Machine-learning estimates, not calculations

formula  theory  remark  interfacial work of separation [J m-2]
P4/mmm CoPt(101) on C2/c Al2Ge2O7(110)  surrogate r2SCAN+rVV10  this method failed a lab check: work of separation  0.86